Properties predicted by machine learning for real and hypothetical materials (not calculations)

CuBeGaSe3 (Cm) by ML-r²SCAN+rVV10 => hole effective mass m_h* 0.60 m_0